IrMo/amorphous HfSiO4 / ML-r²SCAN (remark: a learned potential made the glass) / ideal work of separation with unrelaxed surfaces 1.64 J/m^2